Approximate values: calculated results with some random noise added.

Using approximate r2SCAN, we find that the free energy of grain boundary segregation for N in Pd at 800 K is about -0.34 eV.
For the ΔΦBn of the As-on-Si defect in atomic layer 4 (site 1, next to 4 Si atoms) of the Si/amorphous Ti0.50Si0.50 junction, wide sample 5, approximate r2SCAN (VASP, unrelaxed, k points: 3) yields -0.5 eV.
The approximate r2SCAN+rVV10 with HSE06 band edges functional places the hole barrier from BN into Sb2S3 for a film of hexagonal BN(0001) on Sb2S3(100) at -1.3 eV.
Approximate r2SCAN predicts the (+2/0) transition level above the valence band for substitutional germanium adjacent to a silicon interstitial in diamond cubic Si (Fd-3m, no. 227) to be 0.30 eV.
Within the approximate r2SCAN approximation, the maximum saddle-point energy of jumps in which the solute moves for vacancy-mediated vanadium diffusion on the silver sublattice in fcc Ag (Fm-3m, no. 225) takes the value about 0.39 eV.
Based on approximate HSE06, the binding energy (energy cost of separating the pair) for neutral pair from neutral constituents for a substitutional titanium impurity at the indium site adjacent to a vacant indium site in c-In2O3 is estimated at about 1.6 eV.
With exchange and correlation described by approximate HSE06+SOC, the electron barrier from AlAs into GaAs0.875P0.125 for AlAs/GaAs1−xPx (x = 0.125), (110) orientation, at the in-plane lattice constant of GaAs is about -0.17 eV.
